Properties predicted by machine learning for materials that may not exist (not calculations).

orthorhombic PbWSe<sub>3</sub> (Pnma)
functional: ML-r2SCAN+rVV10
formation energy: -0.48 eV per atom

trigonal Mg<sub>3</sub>Nb<sub>6</sub>O<sub>11</sub> (P-3m1), H-for-O substitution (H<sub>O</sub>), optimal growth conditions for forming the defect
functional: ML-r2SCAN with HSE06 band edges
remark: further charges may be stable
formation energy with Fermi level in mid gap: 0.91 eV

orthorhombic SrLa<sub>2</sub>O<sub>4</sub> (Cmcm), temperature: 300
functional: ML-r²SCAN
mean lattice thermal conductivity with one isotope of each element at 300 K by the Boltzmann equation in r2SCAN: 3.15 W/(m K)

cubic Y<sub>2</sub>O<sub>3</sub> (Ia-3), Zr-for-Y substitution (Zr<sub>Y</sub>)
functional: ML-HSE06
remark: further charges may be stable
transition level above valence band (+1/0): 4.96 eV

RuSr/a-ZrO<sub>2</sub>, with 2 interfacial O atoms per nm²
functional: ML-r²SCAN
remark: a learned potential made the glass
unrelaxed work of separation: 2.88 J/m²

trigonal YW<sub>3</sub>Au<sub>4</sub>N<sub>10</sub> (P3m1)
functional: ML-r²SCAN
estimated band gap: 0.00 eV

B<sub>29</sub>Co<sub>26</sub>Hf<sub>31</sub>Mo<sub>14</sub> amorphous alloy
functional: ML-r²SCAN
remark: a learned potential made the glass
formation energy: -0.23 eV/atom

HfZrNb2Sn2 (I4mm)
functional: ML-r²SCAN
shear modulus: 40.1 GPa